These calculated values have been blurred a little, so none is exact.

The predicted W_sep for Ag (111) in contact with LiTaO₃ (101̄0) (remark: this method failed a lab check: a work of adhesion's change between two substrates), using approximate r2SCAN+rVV10, is about 1.09 J/m².
Applied to a nearest-neighbor O_S–Vac_S pair in 2H-WS₂ (P6₃/mmc, #194), approximate DFT (r2SCAN) gives the lowest energy found at a separation of 4.74 Å relative to the nearest-neighbor pair (charge state 0) as 0.32 eV.
Checked the approximate r2SCAN+rVV10 with HSE06 band edges valence-band edge of MoTeS above that of WSi₂N₄ for a vertical WSi₂N₄/MoTeS heterostructure of monolayers (remark: this method failed a lab check: barrier for holes) and got about -0.2 eV.
Result for a film of tetragonal HfO₂ (101) on trigonal CaMg₂N₂ (0001), approximate r2SCAN+rVV10 level, W_sep: 2.41 J/m².
The entry for Ta interstitial migration in AlN (aluminum nitride) (q=+2, unpaired electrons: 1) records the approximate DFT (r2SCAN) (0 0 1) in-plane migration barrier as about 1.95 eV.
At the approximate r2SCAN (VASP, unrelaxed, k points: 2) level, the ΦBn shift for a-Ti₀.₅₀Ge₀.₅₀/Ge contact sample 2 with interstitial B in the film (site 1, neighbors: 3 Ti, 5 Ge) is about 0.0 eV.
What does approximate DFT (r2SCAN) give for the upper limit of the migration energy for three-dimensional diffusion of H interstitial migration in ordered zinc blende InGaAs₂ (q=+1)? 0.70 eV.
With exchange and correlation described by approximate hybrid DFT (HSE06), the dopant energy in bulk Ge relative to bulk Si₀.₂₅Ge₀.₇₅ for Ge on (001)-oriented Si₀.₂₅Ge₀.₇₅ with Sn occupying Ge or Si lattice sites at the interface (1.59×10¹⁴ cm⁻²) (remark: the alloy is an ordered stand-in) is 0.0 eV.
Approximate r2SCAN+rVV10 with HSE06 band edges puts the electron barrier height for a rhombohedral Bi (011̄2) contact on orthorhombic Cu₃PSe₄ (110) (remark: this method failed a lab check: a barrier's change between two metals on one substrate) at 0.45 eV.
Using approximate r2SCAN+rVV10 with HSE06 band edges, we find that the valence-band edge of Ga₂Se₃ above that of Ba₂NF for the monoclinic Ga₂Se₃ (010)/rhombohedral Ba₂NF (101̄4) interface is about -0.64 eV.
Method: approximate DFT (r2SCAN); property: highest saddle-point energy for solute jumps; structure: vacancy-assisted diffusion of substitutional Mg on Nb sites in Nb; value: about 0.25 eV.
The approximate DFT (r2SCAN) data give the Eb(sol–vac) (attraction positive) for vacancy-assisted diffusion of substitutional Re on Nb sites in Nb as about 0.2 eV.
For reference, the approximate hybrid DFT (HSE06) metastable E_CBM - E(7+/6+) for a nearest-neighbor C_O–Ti_Al pair in α-Al₂O₃ (R3̄c, #167) (remark: C_O–Ti_Al(+7) may not be converged; the host may rearrange around C_O–Ti_Al(+7)) is 7.4 eV.
